ML estimates for materials that may not exist (not simulated directly)

[ML-r²SCAN] Ca3Sc3Al2 in Cmcm: estimated band-gap energy = 0.00 eV
[ML-r²SCAN] Be2PO3N in P21/m: estimated band-gap energy = 5.74 eV